Rough figures, taken from calculations and perturbed at random

Crystal; System; Functional; Remark; Result
monoclinic HfO2; S on O's site next to W on Hf's site; approximate HSE06; a level of S_O–W_Hf may be missing; neutral binding energy 0.57 eV
wurtzite AlN; first-neighbour pair formed by Sc substituting for Al and the Si-on-Al substitution; approximate HSE06; -; complex binding energy, Sc_Al(0) + Si_Al(+1) → Sc_Al–Si_Al(+1) -0.28 eV